Machine-learning estimates, not calculations

Formula & Method & Ideal work of separation (W_sep) [J/m^2] \\
\hline
film of cubic ScPtSb(110) on rhombohedral B6As(10-11) & ML-r2SCAN+rVV10 & 2.21 \\
Cmcm NiB(010) on I-4 Ti3Ge(110) & ML-r2SCAN+rVV10 & 3.37 \\